# Values estimated by a neural network for known or invented materials (not first-principles results)

According to ML-r2SCAN, La2V2Ge3 (P2/m) has a ΔEf of -0.65 eV per atom.

At the ML model of the study of a defect (r2SCAN, against HSE06's band edges) level, the Ag interstitial (Ag_i) in tantalum oxide nitride (P21/c) (remark: further charges may be stable) shows a formation energy of the defect with the Fermi level at mid-gap, under growth conditions that favour it of 5.12 eV.

At the ML-r2SCAN+rVV10 level, Sr2TmGaSe5 (Cmc21) (remark: 4f levels left out) shows an estimated electronic band gap of 1.62 eV.

According to ML-r2SCAN+rVV10, amorphous Ba0.47Ga0.26Si0.15Hf0.12Ox (remark: a learned potential made the glass) has an E of 57 GPa.